Values estimated by a neural network for materials that may not exist (not calculations)

ML-HSE run on monoclinic TlIBr4 (C2/c, No. 15) finished: estimated minimum vertical band gap in the presence of SOC = 2.08 eV
ML-r²SCAN run on Cd2ZnTeO6 (R3) finished: estimated minimum vertical band gap in the presence of SOC = 1.56 eV
ML-HSE run on orthorhombic Sr3WN4 (Pbca, No. 61) finished: estimated minimum vertical band gap in the presence of SOC = 3.36 eV
ML-HSE run on monoclinic SnPd2S6 (C2/m, No. 12) finished: estimated minimum vertical band gap in the presence of SOC = 1.67 eV
ML-r2SCAN+rVV10 run on orthorhombic Mg2PbAs2 (Pnma, No. 62) finished: estimated minimum vertical band gap in the presence of SOC = 0.72 eV
ML-HSE run on Ba2In2Se5 (Pna21) finished: estimated minimum vertical band gap in the presence of SOC = 2.08 eV
ML-r2SCAN+rVV10 run on monoclinic RbInBr4 (P21/c, No. 14) finished: estimated minimum vertical band gap in the presence of SOC = 3.35 eV
ML-r²SCAN run on rhombohedral Na3VO3S (R3c, No. 161) finished: estimated minimum vertical band gap in the presence of SOC = 3.42 eV
ML-HSE run on rhombohedral SO3 (R-3c, No. 167) finished: estimated minimum vertical band gap in the presence of SOC = 6.62 eV
ML-r2SCAN+rVV10 run on Hg2AsI (Pmma) finished: estimated minimum vertical band gap in the presence of SOC = 0.71 eV
ML-r2SCAN+rVV10 run on C14H11GdN2O11 (P-1) finished: estimated minimum vertical band gap in the presence of SOC = 2.77 eV
ML-HSE run on triclinic Ba3Mg3Sb2N2 (P-1, No. 2) finished: estimated minimum vertical band gap in the presence of SOC = 1.24 eV
ML-HSE run on monoclinic ScSbO4 (C2/c, No. 15) finished: estimated minimum vertical band gap in the presence of SOC = 4.57 eV
ML-r²SCAN run on Dy2ZrS5 (Pnma) (remark: 4f levels left out) finished: estimated minimum vertical band gap in the presence of SOC = 1.48 eV
ML-HSE run on cubic K4UO2(CO3)3 (Pm-3, No. 200) finished: estimated minimum vertical band gap in the presence of SOC = 4.21 eV
ML-HSE run on rhombohedral K2TiW3O12 (R-3m, No. 166) finished: estimated minimum vertical band gap in the presence of SOC = 3.84 eV